Machine-learning estimates, not calculations

Within ML-estimated r²SCAN+rVV10, Pnma Ni2Ge(100) on Fm-3m Cu(100) is found to have a work of separation W_sep of 2.82 J/m².